Machine-learning estimates, not calculations

surrogate HSE06 predicts that copper incorporated on the aluminum sublattice neighboring nickel in an interstitial position in α-aluminum(III) oxide has a complex binding energy ((Cu_Al-Ni_i) (q = -2) formed from Cu_Al (q = -2) + Ni_i (q = 0), > 0 is attractive) of 0.8 eV.